Surrogate-model predictions

| Compound | Theory | Remark | Work of separation W_sep [J m-2] |
|---|---|---|---|
| MAX-phase Ti2GaN(0001)/MAX-phase Zr2InN(0001) stack | ML-predicted r2SCAN+rVV10 | - | 4.24 |
| P63/mmc Li3P(10-10) on P63/mmc BN(0001) | ML-predicted r2SCAN+rVV10 | - | 0.23 |
| C49 HfGe2(001)/hexagonal Co(0001) stack | ML-predicted r2SCAN+rVV10 | - | 3.36 |
| cubic HfB12(110)/cubic RbI(110) stack | ML-predicted r2SCAN+rVV10 | this method failed a lab check: work of separation | 0.94 |
| Ag(111)/NiSi2(110) (fluorite type) | ML-predicted r2SCAN+rVV10 | this method has passed no lab check, and failed one on pairs that react | 2.07 |
| trigonal GeO2(01-11)/orthorhombic Cd2GeAs4(001) stack | ML-predicted r2SCAN+rVV10 | - | 1.48 |
| cubic YbHg(111)/hexagonal Ru2B3(10-11) stack | ML-predicted r2SCAN+rVV10 | - | 2.57 |
| orthorhombic perovskite SrNbO3(010)/orthorhombic YSi(111) stack | ML-predicted r2SCAN+rVV10 | - | 1.8 |